ML-r²SCAN gives ZnS(110) contacted by ZrOs an interfacial energy γ of 0.36 J m⁻².
ML-r²SCAN gives Ge(100) contacted by Hf<sub>3</sub>Rh<sub>5</sub> an interfacial energy γ of 0.76 J m⁻².
ML-r²SCAN predicts that CdSe(10-10) contacted by Ir has an interfacial energy γ of 1.68 J m⁻².
ML-r²SCAN predicts that Si(100) contacted by ErAu, with interfacial Zn has an interfacial energy γ of 0.42 J m⁻².